bilayer Nb2CSe2 was studied in ML-r2SCAN+rVV10 (remark: this method failed a lab check), where its work of separation equals 0.386 J/m².
Within ML-r2SCAN+rVV10, the TaTe$_{4}$Cl bilayer (remark: this method failed a lab check) is found to have a work of separation of 0.308 J/m².